Estimated by a model fitted to DFT

Q: What does ML-estimated hybrid DFT (HSE06) give for a substitutional Nb impurity at the Hf site next to Co at an interstitial site in baddeleyite-type HfO₂?
A: The pair binding energy for Fermi energy at the conduction band edge (> 0 is attractive) is 0.26 eV.

Task: estimate the ML-estimated hybrid DFT (HSE06) result for a substitutional Al impurity at the Hf site next to a substitutional W impurity at the Hf site in HfSiO₄ (I4₁/amd, no. 141).
Answer: pair binding energy for (Al_Hf-W_Hf)⁻¹ from Al_Hf⁻¹ + W_Hf⁰ (> 0 is attractive) 0.02 eV

Task: estimate the surrogate hybrid DFT (HSE06) result for a substitutional Ba impurity at the Zr site next to a substitutional La impurity at the Zr site in baddeleyite (ZrO₂).
Answer: pair binding energy for (Ba_Zr-La_Zr)⁻¹ from Ba_Zr⁰ + La_Zr⁻¹ (> 0 is attractive) 0.48 eV

Q: What does estimated hybrid DFT (HSE06) give for a substitutional Ag impurity at the Si site next to a substitutional P impurity at the Si site in quartz (SiO₂) (P3₂21, no. 154)?
A: The pair binding energy for (Ag_Si-P_Si)⁺¹ from Ag_Si⁰ + P_Si⁺¹ (> 0 is attractive) is 0.92 eV.

Task: estimate the ML-estimated hybrid DFT (HSE06) result for P on W's site next to Sr on W's site in 2H-WS2 (P63/mmc).
Answer: pair binding energy for (P_W-Sr_W)⁻¹ from P_W⁻¹ + Sr_W⁰ (> 0 is attractive) 1.09 eV

Task: estimate the estimated hybrid DFT (HSE06) result for a substitutional Mg impurity at the Zn site next to a substitutional Sr impurity at the Zn site in ZnO.
Answer: pair binding energy for (Mg_Zn-Sr_Zn)⁰ from Mg_Zn⁰ + Sr_Zn⁰ (> 0 is attractive) -0.01 eV

Task: estimate the ML-predicted hybrid DFT (HSE06) result for In on Ga's site next to Sn on Ga's site in zinc-blende GaAs (F-43m).
Answer: pair binding energy for neutral pair from neutral constituents (> 0 is attractive) -0.02 eV

Task: estimate the ML-hybrid DFT (HSE06) result for Co at an interstitial site next to Na at an interstitial site in c-BN.
Answer: pair binding energy for Fermi energy at the valence band edge (> 0 is attractive) -1.24 eV

Q: What does estimated hybrid DFT (HSE06) give for Mg on Si's site next to interstitial Mn in 4H-SiC (P63mc)?
A: The pair binding energy for (Mg_Si-Mnᵢ)⁻¹ from Mg_Si⁻² + Mnᵢ⁺¹ (> 0 is attractive) is 1.91 eV.

Task: estimate the ML-hybrid DFT (HSE06) result for a substitutional B impurity at the Ga site next to a substitutional Sr impurity at the Ga site in GaP.
Answer: pair binding energy for (B_Ga-Sr_Ga)⁺¹ from B_Ga⁰ + Sr_Ga⁺¹ (> 0 is attractive) 0.63 eV

Q: What does ML-predicted hybrid DFT (HSE06) give for a substitutional In impurity at the Al site next to a substitutional Li impurity at the Al site in AlAs?
A: The pair binding energy for (In_Al-Li_Al)⁰ from In_Al⁰ + Li_Al⁰ (> 0 is attractive) is 0.07 eV.

Q: What does ML-estimated hybrid DFT (HSE06) give for Cu at an interstitial site next to F at an interstitial site in corundum (Al₂O₃)?
A: The pair binding energy for neutral pair from neutral constituents (> 0 is attractive) is 6.66 eV.

Task: estimate the ML-hybrid DFT (HSE06) result for a substitutional Zr impurity at the In site next to C at an interstitial site in InP.
Answer: pair binding energy for Fermi energy at the valence band edge (> 0 is attractive) -0.35 eV

Q: What does surrogate hybrid DFT (HSE06) give for C at an interstitial site next to Cl at an interstitial site in ZnSe?
A: The pair binding energy for neutral pair from neutral constituents (> 0 is attractive) is 1.12 eV.

Q: What does surrogate hybrid DFT (HSE06) give for Cl at an interstitial site next to F at an interstitial site in β-Ga₂O₃ (C2/m, no. 12)?
A: The pair binding energy for Fermi level at the host's own trapped hole's level (> 0 is attractive) is 0.28 eV.

Task: estimate the ML-estimated hybrid DFT (HSE06) result for Be on Hf's site next to interstitial O in HfZrO4 (Pc) (an ordered alloy).
Answer: pair binding energy for neutral pair from neutral constituents (> 0 is attractive) 2.02 eV

Q: What does ML-estimated hybrid DFT (HSE06) give for a substitutional F impurity at the O site next to Co at an interstitial site in cubic Y₂O₃?
A: The pair binding energy for (F_O-Coᵢ)⁻¹ from F_O⁻¹ + Coᵢ⁰ (> 0 is attractive) is 0.59 eV.

Q: What does ML-predicted hybrid DFT (HSE06) give for a substitutional Li impurity at the Al site next to K at an interstitial site in AlN?
A: The pair binding energy for (Li_Al-Kᵢ)⁰ from Li_Al⁻¹ + Kᵢ⁺¹ (> 0 is attractive) is 1.4 eV.

Q: What does estimated hybrid DFT (HSE06) give for a substitutional Al impurity at the Ca site next to a substitutional Ge impurity at the Ca site in CaF₂ (Fm3̄m, no. 225)?
A: The pair binding energy for neutral pair from neutral constituents (> 0 is attractive) is 1.56 eV.

Task: estimate the ML-estimated hybrid DFT (HSE06) result for As on Si's site next to interstitial K in zinc-blende SiGe (F-43m) (an ordered alloy).
Answer: pair binding energy for (As_Si-Kᵢ)⁺² from As_Si⁺¹ + Kᵢ⁺¹ (> 0 is attractive) -0.3 eV

Task: estimate the estimated hybrid DFT (HSE06) result for the O vacancy next to Mn at an interstitial site in cubic In₂O₃.
Answer: pair binding energy for (V_O-Mnᵢ)⁺⁴ from V_O⁺² + Mnᵢ⁺² (> 0 is attractive) -1.06 eV

Q: What does surrogate hybrid DFT (HSE06) give for Mg on In's site next to Sn on Ga's site in CuAu-I ordered InGaAs2 (P-4m2) (an ordered alloy)?
A: The pair binding energy for Fermi energy at mid-gap (> 0 is attractive) is 0.27 eV.

Task: estimate the ML-hybrid DFT (HSE06) result for a substitutional C impurity at the Sc site next to a substitutional Na impurity at the Sc site in cubic Sc₂O₃ (Ia3̄, no. 206).
Answer: pair binding energy for (C_Sc-Na_Sc)⁺¹ from C_Sc⁺¹ + Na_Sc⁰ (> 0 is attractive) 1.43 eV

Q: What does ML-predicted hybrid DFT (HSE06) give for Mo on Ga's site next to Mo on Ga's site in wurtzite GaN (P63mc)?
A: The pair binding energy for (Mo_Ga-Mo_Ga)⁺² from Mo_Ga⁺¹ + Mo_Ga⁺¹ (> 0 is attractive) is -0.06 eV.